Rough figures, taken from calculations and perturbed at random

monoclinic HfO₂ [P2₁/c], (Hᵢ–Vac_O) defect complex; approximate HSE06; binding energy (positive if they attract) (Fermi level at the host's own trapped hole's level) -0.5 eV
wurtzite AlN [P63mc], S on N's site next to Y on Al's site; approximate HSE06; transition level above valence band (+1/0) 4.81 eV